Machine-learning estimates, not calculations

Crystal & Functional & Remark & Result \\
\hline
film of I4/m Zr$_5$Te$_4$ (100) on P6/mmm VB$_2$ (10$\bar{1}$1) & ML-predicted r2SCAN+rVV10 & - & interface separation energy 1.38 J/m2 \\
film of F$\bar{4}$3m LiAlGe (110) on I4/mcm SrS$_2$ (112) & ML-predicted r2SCAN+rVV10 & - & interface separation energy 1.11 J/m2 \\
P6/mmm YGa2(10-11) on P-421c Pd4Se(110) & ML-predicted r2SCAN+rVV10 & - & interface separation energy 3.6 J/m2 \\
film of Pnma SrCaGe (101) on Pmn2$_1$ Cu$_2$HgSiS$_4$ (110) & ML-predicted r2SCAN+rVV10 & - & interface separation energy 1.43 J/m2 \\
film of R$\bar{3}$c Al$_2$O$_3$ (0001) on R$\bar{3}$m BaGeF$_6$ (11$\bar{2}$0) & ML-predicted r2SCAN+rVV10 & - & interface separation energy 0.81 J/m2 \\
I-42d CuAlSe2(101) on I-42d ZnCN2(110) & ML-predicted r2SCAN+rVV10 & - & interface separation energy 1.23 J/m2 \\
film of P4/nmm Ta$_2$Se (001) on P6/mmm YCu$_5$ (0001) & ML-predicted r2SCAN+rVV10 & - & interface separation energy 1.29 J/m2 \\
R-3m TlBiTe2(10-14) on P21/m HfSe3(001) & ML-predicted r2SCAN+rVV10 & - & interface separation energy 0.35 J/m2 \\
film of Cmcm Hf$_3$AlN (021) on Fm$\bar{3}$m TiN (100) & ML-predicted r2SCAN+rVV10 & - & interface separation energy 2.83 J/m2 \\
film of Pnma Pt$_2$Ge$_3$ (100) on Pm$\bar{3}$m LaPd$_3$ (111) & ML-predicted r2SCAN+rVV10 & - & interface separation energy 2.61 J/m2 \\
film of Pbcn Mo$_2$C (010) on I4$_1$md TaAs (001) & ML-predicted r2SCAN+rVV10 & - & interface separation energy 4.59 J/m2 \\
film of Im$\bar{3}$m Mo (100) on P4/mmm CoPt (100) & ML-predicted r2SCAN+rVV10 & - & interface separation energy 4.86 J/m2 \\
film of Fm$\bar{3}$m TaN (100) on P2$_1$2$_1$2$_1$ Ag$_2$GeO$_3$ (001) & ML-predicted r2SCAN+rVV10 & this method failed a lab check: work of separation & interface separation energy 2.21 J/m2 \\
film of P6$_3$/mcm Y$_5$Si$_3$ (10$\bar{1}$0) on Fm$\bar{3}$m VH$_2$ (111) & ML-predicted r2SCAN+rVV10 & - & interface separation energy 2.19 J/m2 \\
P42/mnm MgF2(110) on Fm-3m RbI(110) & ML-predicted r2SCAN+rVV10 & - & interface separation energy 0.37 J/m2 \\
P63/mmc Nb2AlC(0001) on I41/a CaMoO4(101) & ML-predicted r2SCAN+rVV10 & this method failed a lab check: work of separation & interface separation energy 1.99 J/m2 \\
Pnma SrSnO3(001) on Fd-3m Ge(100) & ML-predicted r2SCAN+rVV10 & - & interface separation energy 1.69 J/m2 \\
film of P6$_3$/mmc Sc$_2$O$_2$S (0001) on Fm$\bar{3}$m PbSe (110) & ML-predicted r2SCAN+rVV10 & - & interface separation energy 0.44 J/m2 \\
film of I4$_1$/amd Sn (100) on P4$_2$/mnm SnO$_2$ (101) & ML-predicted r2SCAN+rVV10 & this method failed a lab check: work of separation & interface separation energy 1.26 J/m2 \\
PtCoO$_2$ (01$\bar{1}$2) (delafossite structure) with a CuZn (110) overlayer & ML-predicted r2SCAN+rVV10 & this method has passed no lab check, and failed one on pairs that react & work of interfacial separation per unit area 2.33 J/m2 \\
P63/mmc Nb2AlC(0001) on Pm-3m PrMg(111) & ML-predicted r2SCAN+rVV10 & - & interface separation energy 2.89 J/m2 \\
film of Cmc2$_1$ MoP$_2$ (010) on Fm$\bar{3}$m Ac (111) & ML-predicted r2SCAN+rVV10 & - & interface separation energy 2.52 J/m2 \\
film of Fd$\bar{3}$m YRh$_2$ (111) on C2/c Al$_2$Ge$_2$O$_7$ (110) & ML-predicted r2SCAN+rVV10 & this method failed a lab check: work of separation & interface separation energy 2.96 J/m2 \\
film of Ccce AuSn$_4$ (001) on I4/mmm Sr$_4$As$_2$O (001) & ML-predicted r2SCAN+rVV10 & this method failed a lab check: work of separation & interface separation energy 1.03 J/m2 \\
film of Pm$\bar{3}$n Nb$_3$Te (110) on Fm$\bar{3}$m Pt (110) & ML-predicted r2SCAN+rVV10 & - & interface separation energy 6.26 J/m2 \\
I4/m CsAgO(110) on Cmcm Sr3Sn2O7(100) & ML-predicted r2SCAN+rVV10 & - & interface separation energy 0.44 J/m2 \\
film of P6$_3$/mmc Hf$_2$S (0001) on Pnma LaYO$_3$ (110) & ML-predicted r2SCAN+rVV10 & this method failed a lab check: work of separation & interface separation energy 2.09 J/m2 \\
film of Pnma Ni$_2$Si (001) on Fm$\bar{3}$m LaN (100) & ML-predicted r2SCAN+rVV10 & this method failed a lab check: work of separation & interface separation energy 2.7 J/m2 \\
film of P$\bar{3}$m1 SrMg$_2$As$_2$ (0001) on F$\bar{4}$3m GaSb (111)A & ML-predicted r2SCAN+rVV10 & - & interface separation energy 0.92 J/m2 \\
film of Pnma FeB (001) on P4$_2$/mnm GeO$_2$ (100) & ML-predicted r2SCAN+rVV10 & this method failed a lab check: work of separation & interface separation energy 1.43 J/m2 \\
film of Fm$\bar{3}$m MgO (100) on P$\bar{6}$2m NaO (10$\bar{1}$0) & ML-predicted r2SCAN+rVV10 & - & interface separation energy 1.02 J/m2 \\
Pm-3m HfIr3(111) on P63/mmc Os(0001) & ML-predicted r2SCAN+rVV10 & - & interface separation energy 6.51 J/m2 \\